Values estimated by a neural network

amorphous Si0.55Zr0.45O0.706N0.863 by ML-r2SCAN (remark: a learned potential made the glass) => static dielectric constant 15.6
amorphous Sr0.31Sc0.29B0.21Zr0.19O1.157N0.188 by ML-r2SCAN (remark: a learned potential made the glass) => static dielectric constant 15.0
In23Ge23Ga54 glass by ML-r2SCAN (remark: a learned potential made the glass) => static dielectric constant 23.5
amorphous 62PbO-38TiO2 (mol%) by ML-r2SCAN (remark: a learned potential made the glass) => static dielectric constant 23.5
amorphous 68.1Al2O3-23SiO2-8.8La2O3 (mol%) by ML-r2SCAN (remark: a learned potential made the glass) => static dielectric constant 9.6
amorphous 94.2Lu2O3-5.8HfO2 (mol%) by ML-r2SCAN (remark: a learned potential made the glass) => static dielectric constant 15.3
amorphous Si0.82Ca0.13B0.05O1.123N0.481 by ML-r2SCAN (remark: a learned potential made the glass) => static dielectric constant 6.39
amorphous Ni76Si13Te11 oxide by ML-r2SCAN (remark: a learned potential made the glass) => static dielectric constant 11.3
amorphous Ta57Al17Si17Ti9 oxide by ML-r2SCAN (remark: a learned potential made the glass) => static dielectric constant 12.8
amorphous 87Nb2O5-13Al2O3 (mol%) by ML-r2SCAN (remark: a learned potential made the glass) => static dielectric constant 20.3
amorphous P82Ca18 oxynitride with 17% N by ML-r2SCAN (remark: a learned potential made the glass) => static dielectric constant 6.24
amorphous 52.7In2O3-29.1P2O5-18.2ZnO (mol%) by ML-r2SCAN (remark: a learned potential made the glass) => static dielectric constant 11.5
amorphous Zr40Si37Ni23 oxide by ML-r2SCAN (remark: a learned potential made the glass) => static dielectric constant 11.7
amorphous Y39Hf27Zr24Ti10 oxide by ML-r2SCAN (remark: a learned potential made the glass) => static dielectric constant 21.0
amorphous 43.6ZnO-31.3SnO2-11.7Ga2O3-13.4SiO2 (mol%) by ML-r2SCAN (remark: a learned potential made the glass) => static dielectric constant 12.2
amorphous Si0.91B0.05Mg0.04O0.988N0.632 by ML-r2SCAN (remark: a learned potential made the glass) => static dielectric constant 5.70